hexagonal AuNi3RhAl (space group P-6m2, no. 187) | ML-DFT (LDA) | predicted energy gap 0.0 eV
rhombohedral SbNi4O8 (space group R-3m, no. 166) | ML-DFT (r2SCAN) | predicted energy gap 0.0 eV
Ca4Se3S (space group P4/mmm) | ML-r2SCAN+rVV10 | predicted energy gap 2.5 eV
rhombohedral Ba12Al2B6Te8S15 (space group R-3, no. 148) | ML-r2SCAN+rVV10 | predicted energy gap 2.0 eV
tetragonal Rb3TiF7 (space group P4/mbm, no. 127) | ML-MS2 | predicted energy gap 3.2 eV
orthorhombic La6In3Bi21As2 (space group Cmmm, no. 65) | ML-r2SCAN+rVV10 | predicted energy gap 0.0 eV
orthorhombic CaScMn12In4Ga (space group Amm2, no. 38) | ML-DFT-PBEsol | predicted energy gap 0.0 eV
trigonal TaCaCN (space group P3m1, no. 156) | ML-DFT (r2SCAN) | predicted energy gap 0.5 eV